Learned estimates of DFT results

We ran ML-r2SCAN+rVV10 with HSE06 band edges on P63/mcm Hf5Ge3(10-10)/Fm-3m CaS(100) (remark: this method failed a lab check) and found that its n-type barrier height is 0.23 eV.
When Pnma PtSi(011)/R3c LiNbO3(11-20) is calculated with ML-r2SCAN+rVV10 with HSE06 band edges (remark: this method failed a lab check), the n-type barrier height is 0.52 eV.